Estimated by a model fitted to DFT

Q: What does ML-estimated HSE06 give for a nearest-neighbor pair of W in place of one Hf atom and As in place of one Hf atom in monoclinic HfO2?
A: The binding energy associated with As_Hf(-1) + W_Hf(0) → As_Hf–W_Hf(-1) is 0.1 eV.

Q: What does estimated HSE06 give for Ca_C bound to a nearest-neighbour C vacancy [-2] in SiC (F-43m) (3C)?
A: The kinetic barrier to long-range diffusion is 4.41 eV.